Surrogate-model predictions

Task: estimate the surrogate HSE06 result for interstitial Co next to interstitial Na in HfO2 [Pca21] (remark: shallow levels aren't counted).
Answer: (+1/0) donor level above the valence band 4.77 eV

Task: estimate the estimated HSE06 result for Sb on Al's site next to Ta on Al's site in θ-Al2O3 [C2/m] (remark: shallow levels aren't counted).
Answer: (+2/+1) double donor level above the valence band 3.93 eV